Surrogate-model predictions

surrogate HSE06 predicts that a W_Ga-Li_i pair in GaN (remark: shallow levels aren't counted) has an E_c − ε(3+/2+) of 1.85 eV.